Source of all values: a machine-learned model estimating the named method's output, not calculations or measurements. Some random noise has been added.

For an interface between Be and Si(110) containing the S-on-Si substitution (remark: an idealized interface), the segregation energy (negative when the best interface site is more stable than a site inside the semiconductor) expected from surrogate r2SCAN is about -2.4 eV.
As for a single Te3NV defect in silicon, the vacancy-dopant cluster binding energy (amount by which the neutral cluster lies below all its isolated neutral parts) with surrogate HSE06 comes out at 10.87 eV.
If you need the interfacial segregation energy (energy at the preferred interface site, taking the semiconductor interior as zero) for one N atom in place of a host Ge atom at the interface between amorphous Lu2O3 and Ge(001) (remark: an idealized interface; a learned potential made the glass), surrogate r2SCAN gives -0.93 eV.
Estimated binding energy (cost of moving the two defects far apart, all species neutral) for S on the Se sublattice and the Si_Se substitutional defect in adjacent positions in the WSe2 (P63/mmc) lattice (surrogate HSE06): 0.1 eV.
Modelling Pt3Pb on Si(001) with an extra Mn atom between lattice sites at the interface (remark: an idealized interface) with surrogate r2SCAN, one finds that the segregation energy (dopant energy at the best interface site minus that inside the semiconductor) is -1.26 eV.
The surrogate r2SCAN value of the bulk-to-interface transfer energy (dopant energy at the best interface site minus that in the semiconductor) for Se on the Si sublattice in the interfacial region of Re/SiGe(110) (remark: an idealized interface) is -2.4 eV.
Method: surrogate r2SCAN; property: minimum segregation energy (interface minus semiconductor interior, at the most favourable site); structure: the vanadium interstitial in the interfacial region of Ca5Si3/Ge(111) (remark: an idealized interface); value: -1.35 eV.
